Compound & Theory & Remark & Valence band lineup (first layer measured from the second layer) [eV] \\
\hline
junction between In0.5Al0.5As and Zn0.3125Mg0.6875Te grown on GaSb(110) & ML-HSE06 with spin–orbit coupling & this method failed a lab check & 0.4 \\
In0.4375Ga0.5625As/ZnSe0.6875Te0.3125 on GaAs(001) & ML-HSE06 with spin–orbit coupling & this method failed a lab check & 0.5 \\
In0.375Ga0.625As0.375P0.625/Al0.5Ga0.5As on GaAs(001) & ML-HSE06 with spin–orbit coupling & this method failed a lab check & 0.1 \\
junction between In0.5625Ga0.4375As and In0.25Ga0.75As grown on GaSb(001) & ML-HSE06 with spin–orbit coupling & this method failed a lab check & -0.1 \\
In0.25Ga0.75As0.1875P0.8125/GaAs on GaAs(001) & ML-HSE06 with spin–orbit coupling & this method failed a lab check & -0.3 \\
junction between ZnSe0.875Te0.125 and Si grown on Al0.5625Ga0.4375As(001) & ML-HSE06 with spin–orbit coupling & this method failed a lab check & -0.6 \\
junction between In0.8125Ga0.1875As and In0.125Ga0.875As grown on Hg0.1875Cd0.8125S(110) & ML-HSE06 with spin–orbit coupling & this method failed a lab check & 0.0 \\
junction between AlAs0.4375Sb0.5625 and InAs0.625P0.375 grown on In0.9375Al0.0625As(001) & ML-HSE06 with spin–orbit coupling & this method failed a lab check & 0.2 \\
In0.375Ga0.625As0.5Sb0.5/In0.8125Al0.1875As on GaSb(110) & ML-HSE06 with spin–orbit coupling & this method failed a lab check & 0.4 \\
junction between In0.1875Al0.8125As and GaSb grown on In0.375Al0.625As(001) & ML-HSE06 with spin–orbit coupling & this method failed a lab check & -1.3 \\
junction between In0.875Ga0.125As and In0.625Al0.125Ga0.25As grown on InP(001) & ML-HSE06 with spin–orbit coupling & this method failed a lab check & 0.2 \\
junction between InAs0.8125P0.1875 and In0.4375Ga0.5625P0.4375Sb0.5625 grown on GaSb(001) & ML-HSE06 with spin–orbit coupling & this method failed a lab check & -0.4 \\
In0.125Al0.4375Ga0.4375N/Al0.1875Ga0.8125N on GaN(0001) & ML-HSE06 with spin–orbit coupling & this method failed a lab check & 0.0 \\
junction between In0.75Ga0.25As0.25Sb0.75 and InP0.5625Sb0.4375 grown on InAs(001) & ML-HSE06 with spin–orbit coupling & this method failed a lab check & 0.4 \\
junction between Zn0.3125Cd0.6875Se and GaAs0.75Sb0.25 grown on InP(001) & ML-HSE06 with spin–orbit coupling & this method failed a lab check & -1.1 \\
junction between In0.625Al0.375Sb and Zn0.1875Mg0.8125Te grown on InP0.4375Sb0.5625(001) & ML-HSE06 with spin–orbit coupling & this method failed a lab check & 1.3 \\